formula	symmetry	method	result
Ba2TiSe4	P2_1/m	ML-r²SCAN	ion-clamped dielectric constant (r²SCAN) 5.43
La2YGa3O9	Fdd2	ML-HSE06, on the structure from r2SCAN+U	electronic dielectric constant 3.81
Ga(SeO4)F	C2/c	ML-HSE06	electronic dielectric constant 2.81
Li2PrCuGe4O11	P2_12_12_1	ML-r2SCAN0	electronic dielectric constant 3.01
C14H10N2Se	P3m1	ML-r²SCAN	ion-clamped dielectric constant (r²SCAN) 3.31
Hf2CuP2W2O16	P3m1	ML-HSE06	electronic dielectric constant 3.20
Rb2PbBr6	Fm-3m	ML-HSE06	electronic dielectric constant 3.86
Tl3LuY2(P2S6)3	P1	ML-r²SCAN	ion-clamped dielectric constant (r²SCAN) 5.48
Ag3CaFe2(PO4)3	R-3c	ML-HSE06, on the structure from r2SCAN+U	electronic dielectric constant 3.35
MgC2S2O6F6	R-3	ML-r2SCAN and r2SCAN+rVV10	electronic dielectric constant 2.10
AgRhCl4	C2/c	ML-r2SCAN and r2SCAN+rVV10	electronic dielectric constant 4.91
ThOS	P4/nmm	ML-r²SCAN	electronic dielectric constant 6.62
AgMg2AlS4	Pmn21	ML-r²SCAN	ion-clamped dielectric constant (r²SCAN) 4.42
Rb2P3	Fmmm	ML-r2SCAN and r2SCAN+rVV10	electronic dielectric constant 4.66
MnAsCO5	Pmma	ML-HSE06	electronic dielectric constant 3.13
C16H11N2OP	P-1	ML-HSE06	electronic dielectric constant 3.05